# ML estimates for known or invented materials

ML-r²SCAN+rVV10 predicts that Pt (001) on top of Si-terminated Mo3Si (110) (remark: this method failed a lab check) has a work of separation of 4.72 J/m². ML-r²SCAN+rVV10 gives K(110) on Pt-ended PtCoO2(0001) (delafossite structure) (remark: this method failed a lab check) a work of separation of 2.13 J/m². ML-r²SCAN+rVV10 predicts that Re (0001) on top of BaO-terminated BaZrO3 (001) (remark: this method failed a lab check) has a work of separation of 0.86 J/m². ML-r²SCAN+rVV10 predicts that Pt (001) on top of Na2O (111) (remark: this method failed a lab check) has a work of separation of 0.92 J/m². ML-r²SCAN+rVV10 predicts that Ag (001) on top of Sr2TiO4 (001) (remark: this method failed a lab check) has a work of separation of 0.75 J/m². ML-r²SCAN+rVV10 gives Al (001) on top of Ta2C (0001) (remark: this method failed a lab check) a work of separation of 4.24 J/m². ML-r²SCAN+rVV10 predicts that Ga (010) on top of Ta-terminated Ta2N (10−11) (remark: this method failed a lab check) has a work of separation of 3.67 J/m². ML-r²SCAN+rVV10 predicts that TiN (001) on top of B-terminated ScB2 (0001) (remark: this method failed a lab check) has a work of separation of 3.28 J/m². ML-r²SCAN+rVV10 gives Na(110) on LiNbO3(11−20) (lithium niobate structure) (remark: this method failed a lab check) a work of separation of 0.82 J/m². ML-r²SCAN+rVV10 gives Pt3Sn(111) on Ta3N5(011) (pseudobrookite structure) (remark: this method failed a lab check) a work of separation of 1.48 J/m². ML-r²SCAN+rVV10 gives NiAl (110) on top of Li2SiO3 (100) (remark: this method failed a lab check) a work of separation of 0.50 J/m². ML-r²SCAN+rVV10 gives Sr (001) on top of CaSnO3 (001) (remark: this method failed a lab check) a work of separation of 2.35 J/m². ML-r²SCAN+rVV10 gives Tl (0001) on top of YB6 (111) (remark: this method failed a lab check) a work of separation of 0.83 J/m². ML-r²SCAN+rVV10 predicts that RuAl (110) on top of BaF2 (110) (remark: this method failed a lab check) has a work of separation of 0.47 J/m². ML-r²SCAN+rVV10 predicts that Bi (0001) on top of Sr-terminated SrSnO3 (010) (remark: this method failed a lab check) has a work of separation of 0.37 J/m². ML-r²SCAN+rVV10 predicts that Rh(001) on Zr-ended Zr2SnC(0001) (211 MAX structure) (remark: this method failed a lab check) has a work of separation of 5.84 J/m². ML-r²SCAN+rVV10 gives Pt(111) on Co-ended CoSi(111) (FeSi structure) (remark: this method failed a lab check) a work of separation of 3.95 J/m². ML-r²SCAN+rVV10 gives W (110) on top of La2O3 (0001) (remark: this method failed a lab check) a work of separation of 1.62 J/m². ML-r²SCAN+rVV10 predicts that Ag (001) on top of LiTaO3 (11−20) (remark: this method failed a lab check) has a work of separation of 0.73 J/m². ML-r²SCAN+rVV10 predicts that La (001) on top of Si-terminated W5Si3 (110) (remark: this method failed a lab check) has a work of separation of 2.81 J/m². ML-r²SCAN+rVV10 gives Ta (110) on top of SrMoO4 (001) (remark: this method failed a lab check) a work of separation of 2.12 J/m². ML-r²SCAN+rVV10 gives Sr(111) on LiF(001) (rock salt structure) (remark: this method failed a lab check) a work of separation of 0.19 J/m². ML-r²SCAN+rVV10 gives Sr(001) on Hf-ended SrHfO3(101) (orthorhombic perovskite structure) (remark: this method failed a lab check) a work of separation of 1.32 J/m². ML-r²SCAN+rVV10 gives Pb(001) on TaC(110) (rock salt structure) (remark: this method failed a lab check) a work of separation of 2.02 J/m². ML-r²SCAN+rVV10 predicts that Ru (0001) on top of Ta-terminated Ta2N (0001) (remark: this method failed a lab check) has a work of separation of 6.31 J/m². ML-r²SCAN+rVV10 predicts that RuAl(110) on TaN-ended TaN(10−11) (tungsten carbide structure) (remark: this method failed a lab check) has a work of separation of 3.67 J/m². ML-r²SCAN+rVV10 gives Os(0001) on LaAlO3(10−14) (rhombohedral perovskite structure) (remark: this method failed a lab check) a work of separation of 1.43 J/m². ML-r²SCAN+rVV10 gives Ir (111) on top of Y2Si2O7 (111) (remark: this method failed a lab check) a work of separation of 1.04 J/m². ML-r²SCAN+rVV10 predicts that In (101) on top of KBr (110) (remark: this method failed a lab check) has a work of separation of 0.29 J/m². ML-r²SCAN+rVV10 predicts that Re(0001) on In2O3(110) (bixbyite structure) (remark: this method failed a lab check) has a work of separation of 2.16 J/m². ML-r²SCAN+rVV10 gives Pt (111) on top of NbN (001) (remark: this method failed a lab check) a work of separation of 3.39 J/m². ML-r²SCAN+rVV10 gives Au(111) on BiOCl(001) (matlockite structure) (remark: this method failed a lab check) a work of separation of 0.39 J/m².